# Values estimated by a neural network for possibly hypothetical materials (not simulated directly)

With ML-r²SCAN+rVV10 with HSE06 band edges, we obtain for F-43m AlAs(110) on F-43m InP(100) a VBM of AlAs relative to InP of -0.1 eV.